Machine-learning estimates, not calculations

Task: estimate the ML-estimated hybrid DFT (HSE06) result for the complex formed by an In substitutional on Si and interstitial N in 4H-SiC.
Answer: binding energy of the complex for neutral defects (isolated defects minus complex) 1.39 eV